Rough figures, taken from calculations and perturbed at random.

In this work, the valence band offset Ev(In0.5Ga0.5P) − Ev(GaAs) for the interface of In0.5Ga0.5P on GaAs(001) at the approximate HSE06 level is about -0.49 eV.
For a Ti2AlC(0001) (P6_3/mmc) contact to Ba2HfS4(001) (I4/mmm) (remark: this method failed a lab check: a barrier's change between two metals on one substrate), the p-type barrier height at the approximate r2SCAN+rVV10 with HSE06 band edges level of theory is 3.2 eV.
The approximate r2SCAN+rVV10 with HSE06 band edges value of the conduction band offset Ec(CeO2) − Ec(NaHoS2) for Fm-3m CeO2(111) on R-3m NaHoS2(0001) (remark: 4f levels left out) is -2.24 eV.
For Mn migration by the interstitial mechanism in YOF (R-3m, rhombohedral, charge +2, unpaired electrons: 5) (remark: In r2SCAN the search met a form with two or more host atoms on other elements' sites, 2.6 eV under the path's top), approximate r2SCAN gives the upper bound for the barrier height of long-range 3-D migration as 3.06 eV.
Our approximate HSE06 + spin-orbit coupling estimate of the electron SBH shift for Si-site Sb at the junction of amorphous Ti0.50Si0.50 with Si (sample no. 11, layer 1, site no. 1, local environment: 3 Ti, 3 Si) is about -0.1 eV.
Checked the approximate HSE06 pairing energy (energy released on pairing) for neutral pair from neutral constituents for the (Sb_Ge + Ga_Ge) complex in germanium (Ge) and got 1.27 eV.
Entry for Ta diffusing interstitially in zinc-blende boron nitride (F-43m, q=+2, unpaired electrons: 1): approximate r2SCAN Em (3D) = about 2.09 eV.
The grain boundary segregation energy per defect for a 2-fold supercell of the Σ11(113) copper grain boundary with one atom removed from the small-volume site, according to approximate r2SCAN (VASP, on a learned potential's structure, mesh ang: 40), is 0.0 eV.
At the approximate r2SCAN level, the dopant energy at the interface relative to that in bulk In0.25Ga0.75As for aluminum substituted for gallium or indium at the interface between In0.25Ga0.75As and the GaAs(001) substrate (1.56×10¹⁴/cm²) is about 0.01 eV.
